Machine-learning estimates, not calculations

Within surrogate r2SCAN+rVV10, a tetragonal TiH2 (101)/AlB2-type YbSi2 (10-11) junction is found to have an ideal work of separation of 1.67 J/m^2.

Within surrogate r2SCAN+rVV10, a cubic Fe (100)/monoclinic NdSe2 (100) junction (remark: this method failed a lab check: work of separation) is found to have an ideal work of separation of 1.89 J/m^2.

P63/mmc La(0001) on P-3m1 La2O2S(0001) was studied in surrogate r2SCAN+rVV10 (remark: this method failed a lab check: work of separation), where its ideal work of separation equals 1.29 J/m^2.

Within surrogate r2SCAN+rVV10, a rock-salt KF (100)/tetragonal LaOCl (001) junction is found to have an ideal work of separation of 0.2 J/m^2.

a hexagonal Co (10-10)/trigonal SnS2 (0001) junction was studied in surrogate r2SCAN+rVV10 (remark: this method failed a lab check: work of separation), where its ideal work of separation equals 1.79 J/m^2.

Within surrogate r2SCAN+rVV10, an orthorhombic SrGd2O4 (001)/sillenite Bi12GeO20 (100) junction is found to have an ideal work of separation of 1.26 J/m^2.

P-3m1 Hf2N2S(01-11) on P3121 Te(10-10) was studied in surrogate r2SCAN+rVV10, where its ideal work of separation equals 0.47 J/m^2.

Within surrogate r2SCAN+rVV10, the La (111)/rhenium diboride-type ReB2 (10−10) interface (remark: this method has passed no lab check, and failed one on pairs that react) is found to have an ideal work of separation of 3.54 J/m^2.

Within surrogate r2SCAN+rVV10, a hcp Er (0001)/orthorhombic BaCl2 (001) junction (remark: this method failed a lab check: work of separation) is found to have an ideal work of separation of 0.71 J/m^2.

a trigonal SiO2 (01-11)/orthorhombic Ag3PS4 (100) junction was studied in surrogate r2SCAN+rVV10, where its ideal work of separation equals 0.7 J/m^2.

an orthorhombic HfSi (001)/tetragonal Bi2O2Te (112) junction was studied in surrogate r2SCAN+rVV10 (remark: this method failed a lab check: work of separation), where its ideal work of separation equals 1.87 J/m^2.

Within surrogate r2SCAN+rVV10, the Sb (0001)/thortveitite-type Sc2Si2O7 (110) interface (remark: this method failed a lab check: a work of adhesion's change between two substrates) is found to have an ideal work of separation of 0.29 J/m^2.

Within surrogate r2SCAN+rVV10, a cubic LaMg (111)/hexagonal K3As (0001) junction (remark: this method failed a lab check: work of separation) is found to have an ideal work of separation of 1.11 J/m^2.

Within surrogate r2SCAN+rVV10, the CuZn (110)/Ta-terminated TaN (0001) (tungsten carbide type) interface (remark: this method has passed no lab check, and failed one on pairs that react) is found to have an ideal work of separation of 4.28 J/m^2.

Within surrogate r2SCAN+rVV10, Pbam Ti9Se2(100) on R-3m RbTmO2(10-14) (remark: this method failed a lab check: work of separation) is found to have an ideal work of separation of 2 J/m^2.

an orthorhombic ZrSi (001)/trigonal HfTe2 (0001) junction was studied in surrogate r2SCAN+rVV10, where its ideal work of separation equals 0.93 J/m^2.